Cu2CdSiSeS3 (Cm)
functional: ML-r²SCAN
birefringence: 0.08

Zn3Cr2Sn6WO18 (R3)
functional: ML-HSE06, on the structure from r2SCAN+U, of the electrons alone, at long wavelengths
birefringence: 0.07

Co2O6SbV (P21/c)
functional: ML-r2SCAN+U and HSE06
birefringence: 0.07

Ca2LaS6Ta (Pc)
functional: ML-r2SCANh, of the electrons alone, at long wavelengths
birefringence: 0.09

Ag2Sr3(P2O7)2 (P-1)
functional: ML-r²SCAN
birefringence: 0.03

K2P2S6 (Pnnm)
functional: ML-HSE
birefringence: 0.22

Ge2KSe9V3 (P63/mmc)
functional: ML-HSE06, on the structure from r2SCAN+U, of the electrons alone, at long wavelengths
birefringence: 0.59

BaCaF7Mo (P21/c)
functional: ML-r2SCAN+U+rVV10 and HSE06
birefringence: 0.02